# Machine-learning estimates for possibly hypothetical materials

| Formula | Symmetry | Case | Functional | Remark | E_form at the VBM (q = 0) [eV] |
|---|---|---|---|---|---|
| cubic HgCd₃Te₄ | No. 215 | F_Te center, growth conditions giving the lowest defect formation energy | ML-r2SCAN+rVV10 with HSE06 band edges | further charges may be stable | 1.88 |